These calculated values have been blurred a little, so none is exact.

The predicted unrelaxed work of separation for crystalline Re3W/a-ZrO2 (remark: a learned potential made the glass), using approximate r²SCAN, is about 2.86 J/m².
The approximate r²SCAN data give the unrelaxed work of separation for largely disordered BeRe/a-Al2O3, with 4.5 O/nm² at the interface (remark: a learned potential made the glass) as about 2.9 J/m².
Within the approximate r²SCAN approximation, the unrelaxed work of separation for W3Co/a-HfO2 (remark: a learned potential made the glass) takes the value about 2.75 J/m².
Within approximate r²SCAN, the unrelaxed work of separation for crystalline Au/a-Al2O3, with 4.5 O/nm² at the interface (remark: a learned potential made the glass) comes to about 2.5 J/m².
In the approximate r2SCAN+rVV10 description of monolayer BiOI on Ru(10-10), the unrelaxed work of separation is about 0.1 J/m².
Within approximate r²SCAN, the unrelaxed work of separation for crystalline Nb3MoC4/a-HfO2, with 2 O/nm² at the interface (remark: a learned potential made the glass) comes to 3.2 J/m².
The value we adopt for the approximate r2SCAN+rVV10 unrelaxed work of separation of monolayer MoSe2 on Pt(110) is 1.90 J/m².
When MoTe2 monolayer on a Ni(111) electrode is treated with approximate r2SCAN+rVV10, the unrelaxed work of separation is 1.25 J/m².
This section concerns crystalline Ni/a-Al2O3, with 2 O/nm² at the interface (remark: a learned potential made the glass), whose unrelaxed work of separation in approximate r²SCAN is 2.08 J/m².
For the unrelaxed work of separation of Re3Ir on amorphous SiO2 (remark: a learned potential made the glass), approximate r²SCAN yields 1.41 J/m².
